# Output of a DFT surrogate for real and hypothetical materials (not calculations)

| formula | symmetry | method | remark | result |
|---|---|---|---|---|
| FeTm4S8 | F-43m | ML-r2SCAN | 4f moments left out | energy of the lowest non-ferromagnetic order relative to the ferromagnetic state 2 meV per magnetic atom |
| Zn2AuSbO6 | Pnma | ML-r²SCAN+rVV10 shifted to the HSE06 gap | - | ideal solar cell efficiency η (thickness L = 0.5 μm, direct absorption) 2.1 % |
| Ba4Sm2Se6S | Pnma | ML-r²SCAN+rVV10 | - | average speed of sound 2.43 km s⁻¹ |
| P7H6AuBr3B2 | Cc | ML-r²SCAN with spin–orbit coupling | - | r2SCAN+SOC band gap 1.21 eV |
| Ba2Mo5Sb | P21/c | ML-r2SCAN | - | smallest eigenvalue of the unscreened plasma frequency tensor 1.12 eV |
| BaHfSeS2 | P4/mmm | ML-r²SCAN with spin–orbit coupling | - | r2SCAN+SOC band gap 0.77 eV |
| BaAu6Al | P-4m2 | ML-r2SCAN | - | DOS at E_F 0.323 per eV per atom |
| Ba4Ni5Pd5Rh10 | Pmmm | ML-r2SCAN | - | binding energy per atom relative to free atoms (SOC included) 4.44 eV/atom |
| SrHo3Ni2 | P-1 | ML-r2SCAN | - | average interband contribution to Im(ε) in the 800–2500 nm range 36.0 |
| glassy Sn-Zr-O (cation ratio Sn:Zr = 59:41) | - | ML-r²SCAN with HSE06's shift | a learned potential made the glass; this method failed a lab check | real part of the refractive index at 633 nm 2.092 |
| MnS2O5 | Pbcn | ML-r²SCAN+U | - | energy of the next same-spin conduction band above the lowest conduction band 0.03 eV |
| CaScGa | Pnma | ML-r2SCAN | - | ZPE 28.6 meV atom⁻¹ |